ML estimates for materials that may not exist (not first-principles results):

BaSrCu4V4O16 (I-4c2) by ML-r²SCAN+U shifted to the HSE06 gap => n(0) 2.1
NaB5Se7(SeH)2 (P21/c) by ML-r²SCAN shifted to the HSE06 gap => n(0) 2.3
KSn2Br5 (I4/mcm) by ML-r²SCAN+rVV10 shifted to the HSE06 gap => n(0) 2.2
AcInPuO6 (P312) by ML-r²SCAN+U shifted to the HSE06 gap => n(0) 2.1